Q: What does ML-HSE06 + spin-orbit coupling give for CdSe/MgS0.1875Se0.8125 on GaP(001) (remark: this method failed a lab check)?
A: The conduction band offset of the second layer with respect to the first layer is 1.05 eV.

Q: What does ML-HSE06 + spin-orbit coupling give for the ZnO–InxAl1−xN (x = 0.375) heterointerface, pseudomorphic on ZnO(0001) (remark: this method failed a lab check)?
A: The conduction band offset of the second layer with respect to the first layer is 0.02 eV.

Task: estimate the ML model of a learned potential result for glassy Si0.92La0.05Al0.03O1.45N0.34.
Answer: mass per unit volume 2.65 g/cm3

Q: What does ML-BEEF-vdW, on RPBE's structures give for the (101) surface of Sc3AgGa2 (P4/mmm)?
A: The E_ads(H) from BEEF-vdW is -0.74 eV.

Task: estimate the ML-r2SCAN+rVV10 result for glassy Sb66As8Se14Te12 (remark: a learned potential made the glass).
Answer: density (d) 5.93 g/cm3

Task: estimate the ML-r2SCAN+rVV10 result for monoclinic Ba3As14(010) with a hcp Er(10-10) overlayer (remark: this method failed a lab check).
Answer: interfacial work of separation 3.02 J m-2

Q: What does ML-r2SCAN+rVV10 give for glassy 73.1HfO2–14.3P2O5–12.6TiO2 (mol%) (remark: a learned potential made the glass)?
A: The density (d) is 6.73 g/cm3.

Task: estimate the ML-r2SCAN+rVV10 result for MgIn2S4 (P4122).
Answer: E_form -1.04 eV atom⁻¹

Q: What does ML-r2SCAN give for the (10-10) surface of Li3Y2N3 (P63mc)?
A: The ionization potential is 2.76 eV.

Q: What does ML-r2SCAN+rVV10 give for CsK2PuCl6 (R3, rhombohedral)?
A: The electron band mass is 37 mₑ.

Task: estimate the ML-r2SCAN result for the (11-20) surface of Ca3ZnGe5O14 (P321, trigonal).
Answer: surface energy γ 1.05 J m-2

Task: estimate the ML-r2SCAN and r2SCAN+rVV10 result for Cd7BiSb15Se31 (P-1, triclinic).
Answer: high-frequency dielectric constant ε_∞ 12.6

Q: What does ML-r2SCAN give for Mn3Cu (Cmcm, orthorhombic)?
A: The bulk modulus is 93 GPa.

Q: What does ML-r2SCAN+rVV10 give for 1L GaS supported on Tl(10-10)?
A: The unrelaxed work of adhesion is 0.29 J m-2.

Task: estimate the ML-r2SCAN result for SmGaS3 (Pmc21, orthorhombic).
Answer: isotropic average of the lattice thermal conductivity tensor at 300 K without isotopic disorder (phonon Boltzmann equation, r2SCAN meta-GGA) 3.15 W m⁻¹ K⁻¹

Q: What does ML-r2SCAN+rVV10 give for cubic VN(100) with a cubic ZrC(100) overlayer (remark: this method failed a lab check)?
A: The interfacial work of separation is 1.80 J m-2.

Q: What does ML-HSE06 + spin-orbit coupling give for the InxGa1−xP (x = 0.5)–GaAs1−xSbx (x = 0.125) heterointerface, pseudomorphic on GaP(110) (remark: this method failed a lab check)?
A: The valence band offset of the first layer with respect to the second layer is -0.73 eV.

Task: estimate the ML-HSE06 result for a P-for-Se substitution in SrZnSe2 (I-42d, tetragonal) (remark: further charges may be stable).
Answer: (0/-) level relative to the valence band maximum 0.81 eV

Task: estimate the ML-r2SCAN+U result for Ba4ZrV3O12 (C2, monoclinic).
Answer: effective hole mass 6.0 mₑ

Q: What does ML-r2SCAN with HSE06 band edges give for a Sb-for-Te substitution in tellurium(VI) oxide (TeO3) (R-3c, rhombohedral) (remark: further charges may be stable)?
A: The (0/-) level relative to the valence band maximum is 1.08 eV.

Q: What does an ML model of the study of adsorption in HSE06+D4 (starting from r2SCAN's structures) give for the (114) surface of Ta4Nb4Pd (I4/mmm, tetragonal)?
A: The ΔE_H* (HSE06+D4) is -1.28 eV.

Q: What does ML-r2SCAN+rVV10 with HSE06 band edges give for 1L ZrSe2 supported on PdTe2 (remark: this method failed a lab check)?
A: The Schottky barrier height for electrons is 0.26 eV.

Q: What does ML-r2SCAN give for Fe2P3O10Cl (Pc, monoclinic)?
A: The bulk modulus is 35.9 GPa.

Task: estimate the ML-r2SCAN result for the (312) surface of NaPdPS4 (I4/mcm, tetragonal).
Answer: ionization potential 5.62 eV

Task: estimate the ML-r2SCAN, quasi-harmonic to first order result for C10H6O2S2 (P21/c, monoclinic).
Answer: average linear CTE at 300 K (r2SCAN) 20.6 ppm/K

Q: What does ML-r2SCAN with HSE06 band edges give for a Ga-for-Sn substitution in Cu2CdSnSe2S2 (Fmm2, orthorhombic) (remark: further charges may be stable)?
A: The (0/-) level relative to the valence band maximum is 0.02 eV.

Task: estimate the ML-HSE06 result for F on O's site in Ba2CuPaO6 (Fm-3m) (remark: further charges may be stable).
Answer: (+/0) level relative to the valence band maximum 1.63 eV

Task: estimate the ML-r2SCAN result for glassy Si0.52B0.48O0.917N0.562 (remark: a learned potential made the glass).
Answer: static dielectric constant 4.67

Task: estimate the ML-PBEsol+U result for V3S4Cl2 (Pmn21, orthorhombic).
Answer: low-frequency dielectric constant 18.4

Q: What does ML-r2SCAN give for the (10-10) surface of NaBa3MgB3N6 (R-3m)?
A: The surface energy γ is 0.87 J m-2.

Q: What does ML-r2SCAN give for the (110) surface of La3InPo6 (Cmc21, orthorhombic) (from the bulk band edges)?
A: The ionization potential is 4.84 eV.

Q: What does ML-r2SCAN give for Hf2ZrIn3 (Cmmm)?
A: The plasma energy ħω_p is 4.67 eV.